ML estimates for materials that may not exist (not first-principles results)

Formula & Symmetry & System & Theory & Remark & Result \\
\hline
orthorhombic magnesium tetraboride (100) with a rhombohedral Sb$_2$Te$_2$Se(0001) overlayer & - & - & ML-r²SCAN+rVV10 with HSE06 band edges & - & band offset VBM(film) − VBM(substrate) -1.08 eV \\
hexagonal V$_2$AsPb & P6$_3$/mmc & - & ML-r2SCAN & - & ΔH$_f$ -0.25 eV/atom \\
Cs2Tl8Al10HfTi9O40 & P-4 & - & ML-HSE06 & - & static ε$_r$ 13.1 \\
cubic VFeRu$_2$ intermetallic & Fm-3m & (3 3 1) face & ML-r2SCAN & - & electron work function 4.39 eV \\
monoclinic BiInTe (bismuth indium telluride) & P2$_1$/m & vacancy-mediated bismuth self-diffusion, ion charge: 3, path: the easiest & ML-r²SCAN+rVV10 on a learned potential's paths & - & migration energy 0.86 eV \\
single-layer WSSe (Se side down) supported on palladium ditelluride & - & - & ML-r²SCAN+rVV10 & - & work of separation without relaxation 0.29 J m-2 \\
Im-3m W(110) on P63/mmc MoSe2(0001) & - & - & ML-r²SCAN+rVV10 & this method failed a lab check & ideal work of separation 1.41 J m-2 \\
single-layer tin diselenide supported on magnesium(0001) & - & - & ML-r²SCAN+rVV10 with HSE06 band edges & this method failed a lab check & Schottky barrier to the conduction band 0.09 eV \\
tetragonal MnGa(001) on a CrGa$_3$(101) [P4$_2$/mnm] substrate & - & - & ML-r²SCAN+rVV10 & this method failed a lab check & ideal work of separation 3.45 J m-2 \\
SnC2Si & Imm2 & - & ML-r2SCAN & - & mean κ$_{lat}$ at room temperature with no phonon–isotope scattering (r2SCAN phonon BTE) 127 W m⁻¹ K⁻¹ \\
rhombohedral NaBaY(BSe$_3$)$_2$ & R-3 & - & ML-r2SCAN & - & electron band mass 1.38 m0 \\
orthorhombic La$_2$MgAl$_2$ intermetallic & Cmmm & - & ML-r2SCAN & - & predicted electronic band gap 0.00 eV \\